# Surrogate-model predictions for materials that may not exist (not simulated directly)

β-In₀.₅Al₁.₅O₃/β-Al₀.₇₅In₀.₅Ga₀.₇₅O₃ heterostructure (substrate: β-In₀.₂₅Ga₁.₇₅O₃(001)) by an ML model of a dielectric-dependent hybrid + spin-orbit coupling (remark: this method failed a lab check) -> electron barrier from the first layer into the second -0.7 eV
β-Ga₀.₇₅Al₁.₂₅O₃/β-Al₁.₅In₀.₂₅Ga₀.₂₅O₃ heterostructure (substrate: β-AlGaO₃(2̄01)) by an ML model of a dielectric-dependent hybrid + spin-orbit coupling (remark: this method failed a lab check) -> electron barrier from the first layer into the second -0.1 eV